Estimated by a model fitted to DFT

According to ML-estimated r²SCAN+rVV10, Pm-3m NiAl(110) on Pm-3m RbGeI3(100) (remark: this method failed a lab check: work of separation) has a work per unit area to separate the interface into two free surfaces of 0.51 J/m2. At the ML-estimated r²SCAN+rVV10 level, P2₁3 RuSi (100) with a F4̄3m CdTe (100) overlayer shows a work per unit area to separate the interface into two free surfaces of 1.23 J/m2.